SnBa₇Te₈ (space group No. 160), Ba-on-Sn antisite (Ba_Sn), in the growth limit that most favours this defect | ML-r2SCAN+rVV10 with HSE06 band edges (remark: further charges may be stable) | ΔHf (EF = E_VBM + Eg/2): 0.06 eV
In₇AlO₁₂ (space group No. 15), Al-on-In antisite (Al_In), in the growth limit that most favours this defect | ML-r2SCAN with HSE06 band edges (remark: further charges may be stable) | ΔHf (EF = E_VBM + Eg/2): 0.41 eV
Ca₆Bi₂AsP (space group No. 14), Ni on the Ca site (Ni_Ca), in the growth limit that most favours this defect | ML-r2SCAN+rVV10 with HSE06 band edges (remark: further charges may be stable) | ΔHf (EF = E_VBM + Eg/2): 2.39 eV
Mg₂GeO₄ (space group No. 36), Pt on the Ge site (Pt_Ge), in the growth limit that most favours this defect | ML-r2SCAN with HSE06 band edges (remark: further charges may be stable) | ΔHf (EF = E_VBM + Eg/2): 0.36 eV
KCuSe (space group No. 62), Mg on the Cu site (Mg_Cu), in the growth limit that most favours this defect | ML-r2SCAN+rVV10 with HSE06 band edges (remark: further charges may be stable) | ΔHf (EF = E_VBM + Eg/2): 2.31 eV
Hf3ZrSe8 (space group R-3m), Se on Zr's site, in the growth that favours it most | ML-r2SCAN with HSE06 band edges (remark: further charges may be stable) | ΔHf (EF = E_VBM + Eg/2): 1.83 eV
MgMoTeO₆ (space group No. 18), interstitial O (Oᵢ), in the growth limit that most favours this defect | ML-r2SCAN+rVV10 with HSE06 band edges (remark: further charges may be stable) | ΔHf (EF = E_VBM + Eg/2): 2.47 eV
TlAc₃O₆ (space group No. 148), vacant O site (Vac_O) | an ML model of the study of a defect (r2SCAN, against HSE06's band edges) (remark: further charges may be stable) | defect formation enthalpy at mid-gap EF under the growth conditions most favourable to the defect: 1.18 eV
Fe₂ScIrO₆ (space group No. 164), interstitial H (Hᵢ), in the growth limit that most favours this defect | ML-r2SCAN with HSE06 band edges (remark: further charges may be stable) | ΔHf (EF = E_VBM + Eg/2): 1.21 eV
AlGaAs2 (space group P-4m2), Ga vacancy, in the growth that favours it most | ML-r2SCAN+rVV10 with HSE06 band edges (remark: further charges may be stable) | ΔHf (EF = E_VBM + Eg/2): 2.64 eV
InGa₃N₄ (space group Cm), Pr dopant on an In site | an ML model of the study of a defect (r2SCAN, against HSE06's band edges) (remark: further charges may be stable) | defect formation enthalpy at mid-gap EF under the growth conditions most favourable to the defect: 1.84 eV
BaTiO₃ (space group No. 99), Al on the Ti site (Al_Ti) | an ML model of the study of a defect (r2SCAN, against HSE06's band edges, with one trapped carrier's self-interaction removed) (remark: further charges may be stable) | defect formation enthalpy at mid-gap EF under the growth conditions most favourable to the defect: 0.17 eV